Estimated by a model fitted to DFT

We ran ML-HSE06 on Nb at a Hf site paired with Y substituting for Hf in HfSiO4 (space group I41/amd) (remark: shallow levels aren't counted) and found that its transition level above valence band (-1/-2) is 5.45 eV.
When the C_O-Mo_Ga complex in β-Ga2O3 is calculated with ML-HSE06 (remark: shallow levels aren't counted), the transition level above valence band (+3/+2) is 1.76 eV.